# Predictions of a model fitted to DFT

[ML-r²SCAN+rVV10 with HSE06 band edges] I4/mmm NbGa3(112) on Fm-3m LaP(100) (remark: this method failed a lab check): electron barrier = -0.47 eV
[ML-r²SCAN+rVV10 with HSE06 band edges] tetragonal TaP(001) on a tetragonal TlSe(100) substrate (remark: this method failed a lab check): electron barrier = 0.31 eV
[ML-r²SCAN+rVV10 with HSE06 band edges] cubic MgAg(110) on an orthorhombic P(010) substrate (remark: this method failed a lab check): electron barrier = 0.22 eV
[ML-r²SCAN+rVV10 with HSE06 band edges] Pm-3n Nb3Sn(100) on Fm-3m Rb2TeCl6(110) (remark: this method failed a lab check): electron barrier = 0.93 eV
[ML-r²SCAN+rVV10 with HSE06 band edges] tetragonal TiAl(101) on a trigonal PtS2(0001) substrate (remark: this method failed a lab check): electron barrier = 0.68 eV
[ML-r²SCAN+rVV10 with HSE06 band edges] B32 LiGa(110) on a cubic BeS(110) substrate (remark: this method failed a lab check): electron barrier = 1.37 eV
[ML-r²SCAN+rVV10 with HSE06 band edges] P63/mmc NbSe2(0001) on P43212 Y2Ge2O7(001) (remark: this method failed a lab check): electron barrier = 3.63 eV
[ML-r²SCAN+rVV10 with HSE06 band edges] P63/mmc PdTe(10-10) on F-43m TiCoSb(110) (remark: this method failed a lab check): electron barrier = 0.67 eV
[ML-r²SCAN+rVV10 with HSE06 band edges] Fm-3m Ag(111) on Fm-3m NaBr(100) (remark: this method failed a lab check): electron barrier = 2.09 eV
[ML-r²SCAN+rVV10 with HSE06 band edges] face-centered cubic Au(111) on a wurtz-stannite AgCd2GaS4(100) substrate (remark: this method failed a lab check): electron barrier = 0.91 eV
[ML-r²SCAN+rVV10 with HSE06 band edges] TaN(10-11) (P-6m2) on a B1 LiF(100) substrate (remark: this method failed a lab check): electron barrier = 4.21 eV
[ML-r²SCAN+rVV10 with HSE06 band edges] tetragonal TaRu(101) on a trigonal Ge2Sb2Te5(0001) substrate (remark: this method failed a lab check): electron barrier = 0.03 eV
[ML-r²SCAN+rVV10 with HSE06 band edges] cubic ZrRh3(111) on an antifluorite Be2C(111) substrate (remark: this method failed a lab check): electron barrier = 1.19 eV
[ML-r²SCAN+rVV10 with HSE06 band edges] Fm-3m TiN(100) on R-3m Sr3P2O8(01-12) (remark: this method failed a lab check): electron barrier = 2.24 eV
[ML-r²SCAN+rVV10 with HSE06 band edges] Pa-3 PdSb2(100) on P-3m1 La2O3(0001) (remark: this method failed a lab check): electron barrier = 2.76 eV
[ML-r²SCAN+rVV10 with HSE06 band edges] cubic SrHg(110) on a tetragonal AgInSe2(110) substrate, coincidence cell 2 (remark: this method failed a lab check): electron barrier = -0.33 eV
[ML-r²SCAN+rVV10 with HSE06 band edges] D03 LaMg3(100) on a tetragonal PtS(101) substrate (remark: this method failed a lab check): electron barrier = 0.64 eV
[ML-r²SCAN+rVV10 with HSE06 band edges] orthorhombic Nb3B4(001) on a rhombohedral RbErO2(0001) substrate (remark: this method failed a lab check; 4f levels left out): electron barrier = 4.47 eV
[ML-r²SCAN+rVV10 with HSE06 band edges] CsCl-type YAg(111) on a L-Mg2NF(001) substrate (remark: this method failed a lab check): electron barrier = 0.98 eV
[ML-r²SCAN+rVV10 with HSE06 band edges] anti-ThCr2Si2-type Gd2BiO2(001) on an orthorhombic Ag3PS4(010) substrate (remark: this method failed a lab check; 4f levels left out): electron barrier = 1.00 eV
[ML-r²SCAN+rVV10 with HSE06 band edges] hexagonal Ti2AlC(0001) on a cubic Na2Se(111) substrate, coincidence cell 2 (remark: this method failed a lab check): electron barrier = -0.15 eV
[ML-r²SCAN+rVV10 with HSE06 band edges] tetragonal Y2BiO2(001) on an orthorhombic Sb2S3(101) substrate (remark: this method failed a lab check): electron barrier = 0.64 eV
[ML-r²SCAN+rVV10 with HSE06 band edges] Fm-3m VN(100) on Cmce LaOS(110), fit 3 (remark: this method failed a lab check): electron barrier = 1.70 eV
[ML-r²SCAN+rVV10 with HSE06 band edges] TiSi2(021) (Cmcm) on a monoclinic YNbO4(010) substrate (remark: this method failed a lab check): electron barrier = 0.61 eV
[ML-r²SCAN+rVV10 with HSE06 band edges] hexagonal MoP(10-11) on an orthorhombic AlGaN2(100) [wurtzite (11-20)] substrate (remark: this method failed a lab check): electron barrier = 1.77 eV
[ML-r²SCAN+rVV10 with HSE06 band edges] hexagonal ScB2(0001) on a trigonal HfS2(0001) substrate (remark: this method failed a lab check): electron barrier = 0.16 eV
[ML-r²SCAN+rVV10 with HSE06 band edges] I4/mmm TiAl3(001) on Fm-3m K2Pt(111) (remark: this method failed a lab check): electron barrier = 0.05 eV
[ML-r²SCAN+rVV10 with HSE06 band edges] orthorhombic NbB(010) on a rhombohedral CdCl2(0001) substrate (remark: this method failed a lab check): electron barrier = 0.36 eV
[ML-r²SCAN+rVV10 with HSE06 band edges] P63/mmc Ru(10-11) on R-3m YOF(0001) (remark: this method failed a lab check): electron barrier = 3.13 eV
[ML-r²SCAN+rVV10 with HSE06 band edges] tetragonal Pd4S(100) on an orthorhombic MgB4(100) substrate (remark: this method failed a lab check): electron barrier = 1.12 eV
[ML-r²SCAN+rVV10 with HSE06 band edges] cubic TaC(100) on a monoclinic Lu2SiO5(20-1) substrate (remark: this method failed a lab check): electron barrier = 2.05 eV
[ML-r²SCAN+rVV10 with HSE06 band edges] cubic Ir(100) on a tetragonal MgF2(101) substrate (remark: this method failed a lab check): electron barrier = 4.00 eV